Estimates for ideal, clean interfaces

Calculations on Fm-3m KH(100) on F-43m BAs(110) with ML-estimated r²SCAN+rVV10 yield a work of separation of 0.4 J/m².

Calculations on Pnnm NiSb2(010) on Pmc21 ScAlN2(100) [wurtzite (11-20)] with ML-estimated r²SCAN+rVV10 (remark: this method failed a lab check: work of separation) yield a work of separation of 0.9 J/m².

With ML-estimated r²SCAN+rVV10, we obtain for P6/mmm MgB2 (10-11) on top of Fm-3m SnTe (111) (remark: this method failed a lab check: work of separation) a work of separation of 0.9 J/m².

Calculations on P6_3/mmc NiAs (10-10) on top of Pm-3m CoAl (110) with ML-estimated r²SCAN+rVV10 yield a work of separation of 2.3 J/m².

Calculations on Fddd TiSi2 (111) on top of Pm-3m TbHg (100) with ML-estimated r²SCAN+rVV10 yield a work of separation of 2.9 J/m².

Calculations on P-6m2 NbN (10-10) on top of F-43m GaSb (100) with ML-estimated r²SCAN+rVV10 (remark: this method failed a lab check: work of separation) yield a work of separation of 0.7 J/m².

With ML-estimated r²SCAN+rVV10, we obtain for Pnma MoGe2 (001) on top of Pnma Ni3B (001) a work of separation of 4.1 J/m².

With ML-estimated r²SCAN+rVV10, we obtain for P21/c MoO2(10-1) on I4/mmm NbPd3(112) a work of separation of 2.4 J/m².

Calculations on CuPd (110)/Ti5Si3 (10−10) with ML-estimated r²SCAN+rVV10 (remark: this method has passed no lab check, and failed one on pairs that react) yield a work of separation of 4.4 J/m².

Calculations on F-43m AlSb (100) on top of Pnma AlO2H (100) with ML-estimated r²SCAN+rVV10 yield a work of separation of 0.6 J/m².

With ML-estimated r²SCAN+rVV10, we obtain for P4_2/mnm IrO2 (101) on top of I4/mmm Bi2O2Se (112) (remark: this method failed a lab check: work of separation) a work of separation of 0.8 J/m².

With ML-estimated r²SCAN+rVV10, we obtain for Fm-3m Na2S (111) on top of Fm-3m LiF (100) a work of separation of 0.3 J/m².